# Machine-learning estimates for possibly hypothetical materials

Calculations on substitutional O on the I site (O_{I}) in CdMn3I8 (space group R-3m) with ML-hybrid DFT (HSE06) (remark: further charges may be stable) yield an acceptor ionization energy (0/−) of 0.66 eV.